Neural-network predictions for known or invented materials (not first-principles results)

Fm-3m CaSe(100) on F-43m InP(110), fit 2 by ML-r2SCAN+rVV10 with HSE06 band edges -> valence band discontinuity ΔEv (positive if higher in CaSe) -0.41 eV
GdGaO₃(110) [Pnma] on top of Al₂O₃(100) [C2/m] by ML-r2SCAN+rVV10 with HSE06 band edges (remark: 4f levels left out) -> valence band discontinuity ΔEv (positive if higher in GdGaO₃) -0.66 eV
LaNbO₄(110) [C2/c] on top of SrTiO₃(110) [Pm3̄m] by ML-r2SCAN+rVV10 with HSE06 band edges -> valence band discontinuity ΔEv (positive if higher in LaNbO₄) 0.04 eV
C2/m As2Te3(001) on Pnma Sr2Ge(001) by ML-r2SCAN+rVV10 with HSE06 band edges -> valence band discontinuity ΔEv (positive if higher in As₂Te₃) -0.40 eV
AgAlTe₂(110) [I4̄2d] on top of Nb₂O₅(100) [C2/c] by ML-r2SCAN+rVV10 with HSE06 band edges -> valence band discontinuity ΔEv (positive if higher in AgAlTe₂) 3.35 eV
P21/c La2SiO5(010) on P42/nmc ZrO2(001), fit 3 by ML-r2SCAN+rVV10 with HSE06 band edges -> valence band discontinuity ΔEv (positive if higher in La₂SiO₅) 0.82 eV
RbMnF₃(100) [Pm3̄m] on top of BP(110) [F4̄3m] by ML-r2SCAN+rVV10 with HSE06 band edges -> valence band discontinuity ΔEv (positive if higher in RbMnF₃) -0.87 eV
Ba₂OTe(001) [P4/nmm] on top of Cu₂ZnSnS₄(001) [I4̄], coincidence cell 3 by ML-r2SCAN+rVV10 with HSE06 band edges -> valence band discontinuity ΔEv (positive if higher in Ba₂OTe) -0.24 eV